Properties predicted by machine learning for materials that may not exist (not first-principles results)

When the (111) surface of LuPtSn [F$\bar{4}$3m] is calculated with ML-RPBE, the oxygen adsorption energy calculated with the RPBE functional is -1.07 eV.
When the (114) face of Cu1 Dy3 Sb2 Te2 [P$\bar{4}$m2] is calculated with ML-RPBE, the sulfur adsorption energy calculated with the RPBE functional is -1.15 eV.
When the (100) surface of SiAs$_4$Se$_8$ [F$\bar{4}$3m] is calculated with an ML model of the study of adsorption in HSE06 (starting from r²SCAN+rVV10's structures), the HSE06 ΔE$_{ads}$(O) is 1.58 eV.
When the (100) surface of AgTi$_2$In$_3$ [Fd$\bar{3}$m] is calculated with an ML model of the study of adsorption in HSE06 (starting from r²SCAN's structures), the HSE06 ΔE$_{ads}$(C) is 2.08 eV.
We ran ML-r2SCAN meta-GGA on the (111) surface of Pt3GeSe5 [Cm] and found that its *OH adsorption energy ΔE from r2SCAN is 0.06 eV.
We ran ML-RPBE on the (101) surface of Sc$_4$As$_2$PSe [P2/m] and found that its hydrogen adsorption energy calculated with the RPBE functional is 0.54 eV.
We ran an ML model of the study of adsorption in HSE06 (starting from r²SCAN+rVV10's structures) on the (110) surface of Ba2CaRuSb3 [P1] and found that its energy of adsorption of CO from the Heyd–Scuseria–Ernzerhof (HSE06) functional is -1.58 eV.
When the (100) surface of BaZrO$_3$ [Pnma] is calculated with ML-RPBE, the RPBE adsorption energy of H$_2$O is -0.63 eV.
When the (113) surface of PtPd2ScSe2 [P-4m2] is calculated with ML-RPBE, the hydrogen adsorption energy calculated with the RPBE functional is -0.22 eV.
We ran ML-RPBE on the (001) surface of Mn2AgRh4Pb [Pmmn] and found that its oxygen adsorption energy calculated with the RPBE functional is 0.89 eV.
We ran ML-r2SCAN meta-GGA on the (010) surface of Ba$_4$CuAlSb$_4$ [I222] and found that its O adsorption energy (r2SCAN) is -0.52 eV.
We ran ML-RPBE on the (111) surface of Ru2AlSn [Fm-3m] and found that its RPBE adsorption energy of CH$_3$ is 0.68 eV.
We ran ML-RPBE on the (001) surface of Ba2MgPtAu [P4/nmm] and found that its RPBE adsorption energy of OH is -1.41 eV.
When the (001) surface of Y$_5$Te$_8$ [C2/m] is calculated with an ML model of the study of adsorption in HSE06+D4 (starting from r²SCAN's structures), the ΔE_H* (HSE06+D4) is -0.23 eV.
When the (0001) surface of CoCuSiPt6 [P-3m1] is calculated with an ML model of the study of adsorption in HSE06+D4 (starting from r²SCAN's structures), the ΔE_S* (HSE06+D4) is -0.77 eV.
We ran an ML model of the study of adsorption in HSE06+D4 (starting from r²SCAN's structures) on the (310) surface of Hf6BeNb2Cu3Rh4 [Ima2] and found that its ΔE_O* (HSE06+D4) is -3.19 eV.